# Output of a DFT surrogate for possibly hypothetical materials (not first-principles results)

Formula	Space group	Functional	Remark	Result
Pt2TiZn5	Amm2	ML-DFT-r2SCAN	-	predicted band-gap energy 0.00 eV
amorphous Cu78Hf22 oxide	-	ML-DFT-r2SCAN	a learned potential made the glass	static dielectric constant ε_0 15.6
bilayer HfZrSe6	-	ML-r²SCAN+rVV10	this method failed a lab check	work of adhesion 0.331 J m⁻²
1L MoSSe (Se side down)/Mo(110) interface	-	ML-r²SCAN+rVV10 with HSE06 band edges	this method failed a lab check	Schottky barrier height for electrons 0.88 eV
Ca2ZnO2F2	I4/mmm	ML-DFT-HSE06	-	predicted band-gap energy 3.49 eV
HfAlTiOx glass (Hf:Al:Ti = 60:21:19)	-	ML-r²SCAN+rVV10	a learned potential made the glass	Young's modulus of elasticity 148 GPa
Ra₂ZnSb₂	Ibam	ML-r²SCAN+rVV10	-	effective mass of a hole (m*_h) 0.55 m_0
C₇H₁₁KO₉S	P-1	ML-DFT-r2SCAN	-	r2SCAN high-frequency relative permittivity 2.61